Estimates, from a fitted model

# ML-estimated bulk modulus [GPa]; ML-estimated Debye θ [K]
CuY0.5Cr0.5O2 = 138 410
BaSbIO2 = 35.1 180
Hg3Rh2O6 = 143 210
Ag2P3 = 69 270
In3N4 = 144 380
Li0.9K0.1BH4 = 14.7 400
Ge1.04Pt2.96 = 228 240
SrSi2Fe2S8 = 43.1 300
Pb2ZnO2Mg2Se2 = 61 210
Ga6S = 57 280
CaMn2Ru3O11 = 208 540
TlAsH2Br10 = 9.4 110
Ge(Mo3Te4)2 = 43.2 170
LaGeNi4 = 129 320
Ca0.2525Mg0.7575Sn1.01Fe0.01Si0.98O5 = 134 560